# Approximate values from a learned model for possibly hypothetical materials

[ML-r2SCAN+rVV10 with HSE06 band edges] Cu3Au(111) on BaWO4(001) (scheelite structure): electron barrier = 2.30 eV
[ML-r2SCAN+rVV10 with HSE06 band edges] zinc metatitanate (0001) with a nickel (001) overlayer: electron barrier = 1.80 eV
[ML-r2SCAN+rVV10 with HSE06 band edges] Os(0001) on WO3(−101) (monoclinic tungsten trioxide structure): electron barrier = 0.07 eV
[ML-r2SCAN+rVV10 with HSE06 band edges] lanthanum indate (010) with a palladium (111) overlayer: electron barrier = 2.51 eV
[ML-r2SCAN+rVV10 with HSE06 band edges] SnO2-terminated barium stannate (001) with a rhodium (111) overlayer: electron barrier = 0.33 eV
[ML-r2SCAN+rVV10 with HSE06 band edges] Os(0001) on CaMoO4(112) (scheelite structure): electron barrier = 0.94 eV
[ML-r2SCAN+rVV10 with HSE06 band edges] zinc oxide (10−10) with a chromium (110) overlayer: electron barrier = -0.25 eV
[ML-r2SCAN+rVV10 with HSE06 band edges] Mo(110) on SnO2(110) (rutile structure): electron barrier = -0.38 eV
[ML-r2SCAN+rVV10 with HSE06 band edges] Co(0001) on Ca-ended CaSnO3(010) (orthorhombic perovskite structure): electron barrier = 0.52 eV
[ML-r2SCAN+rVV10 with HSE06 band edges] quartz-structured germanium dioxide (0001) with a lead (111) overlayer: electron barrier = 0.19 eV
[ML-r2SCAN+rVV10 with HSE06 band edges] Cu(111) on La2O3(0001) (A-type sesquioxide structure): electron barrier = 2.28 eV
[ML-r2SCAN+rVV10 with HSE06 band edges] lanthanum indate (010) with an indium (101) overlayer: electron barrier = 1.53 eV
[ML-r2SCAN+rVV10 with HSE06 band edges] Pb(111) on Cu2O(111) (cuprite structure): electron barrier = 0.90 eV
[ML-r2SCAN+rVV10 with HSE06 band edges] Mo(110) on KBr(110) (rock salt structure): electron barrier = 1.47 eV
[ML-r2SCAN+rVV10 with HSE06 band edges] Fe(110) on MgTiO3(10−14) (ilmenite structure): electron barrier = 1.04 eV
[ML-r2SCAN+rVV10 with HSE06 band edges] Ce(001) on MgGa2O4(001) (spinel structure): electron barrier = 0.44 eV
[ML-r2SCAN+rVV10 with HSE06 band edges] lanthanum oxyorthosilicate (100) with a tin (100) overlayer: electron barrier = 2.58 eV
[ML-r2SCAN+rVV10 with HSE06 band edges] thorium dioxide (110) with a rhenium (0001) overlayer: electron barrier = 2.77 eV
[ML-r2SCAN+rVV10 with HSE06 band edges] gallium phosphate (01−12) with a scandium trialuminide (111) overlayer: electron barrier = 2.03 eV
[ML-r2SCAN+rVV10 with HSE06 band edges] calcium fluoride (110) with a gallium (010) overlayer: electron barrier = 4.18 eV
[ML-r2SCAN+rVV10 with HSE06 band edges] Pd(001) on Y2Si2O7(111) (thortveitite structure): electron barrier = 3.08 eV
[ML-r2SCAN+rVV10 with HSE06 band edges] CuZn(110) on Si2N2O(010) (sinoite structure): electron barrier = 4.20 eV
[ML-r2SCAN+rVV10 with HSE06 band edges] quartz-structured germanium dioxide (0001) with a zinc (0001) overlayer: electron barrier = 0.34 eV
[ML-r2SCAN+rVV10 with HSE06 band edges] tungsten trioxide (−101) with a nickel (001) overlayer: electron barrier = 0.01 eV
[ML-r2SCAN+rVV10 with HSE06 band edges] tin dioxide (110) with a tantalum (110) overlayer: electron barrier = -0.49 eV
[ML-r2SCAN+rVV10 with HSE06 band edges] polar orthorhombic hafnia-structured zirconia (110) with an yttrium (0001) overlayer: electron barrier = 0.98 eV
[ML-r2SCAN+rVV10 with HSE06 band edges] magnesium oxide (110) with a sodium (110) overlayer: electron barrier = 2.39 eV
[ML-r2SCAN+rVV10 with HSE06 band edges] Sr-terminated strontium stannate (010) with a molybdenum (110) overlayer: electron barrier = -0.13 eV
[ML-r2SCAN+rVV10 with HSE06 band edges] magnesium titanate (0001) with a gold (001) overlayer: electron barrier = 3.06 eV
[ML-r2SCAN+rVV10 with HSE06 band edges] β-silicon nitride-structured silicon nitride (10−10) with a copper (111) overlayer: electron barrier = 3.70 eV
[ML-r2SCAN+rVV10 with HSE06 band edges] lithium carbonate (001) with a platinum (111) overlayer: electron barrier = 5.04 eV
[ML-r2SCAN+rVV10 with HSE06 band edges] Pd(001) on BeAl2O4(101) (olivine structure): electron barrier = 5.19 eV